Within ML-r2SCAN+rVV10, Y(0001) on a C(111) (diamond type) substrate (remark: this method failed a lab check) is found to have a work of separation (WoS) of 2.6 J/m2. Within ML-HSE06, the (110) facet of Ga(OH)<sub>2</sub>I·2H<sub>2</sub>O in #15 (from the bulk band edges) is found to have an E<sub>vac</sub> − E<sub>VBM</sub> of 7.5 eV. La<sub>2</sub>BiInO<sub>6</sub> in #4 was studied in ML-r²SCAN (remark: without LO-TO splitting), where its highest Γ-point phonon frequency equals 577 1/cm. Within ML-r2SCAN+rVV10, Ca<sub>2</sub>AlGeTe<sub>3</sub>As<sub>3</sub> in #2 is found to have a predicted electronic band gap of 0.7 eV. Within ML-r2SCAN+rVV10, tetragonal Ni<sub>2</sub>B(110) grown on monoclinic Ag<sub>2</sub>ZnSiS<sub>4</sub>(010) (remark: this method failed a lab check) is found to have a work of interfacial separation of 1.9 J/m2. a-Si-La-Ti-O-N (cation ratio Si:La:Ti = 66:31:3, N/(N+O) = 0.29) was studied in ML-r²SCAN (remark: a learned potential made the glass), where its energy of formation per atom equals -2.6 eV per atom. Within ML-r2SCAN+rVV10, Y<sub>6</sub>Ga<sub>3</sub>PS<sub>2</sub> in #10 is found to have a formation enthalpy of -1.4 eV per atom. BaCaSn<sub>4</sub>Pt<sub>2</sub>Rh in #63 was studied in ML-r²SCAN, where its shear modulus G equals 35 GPa.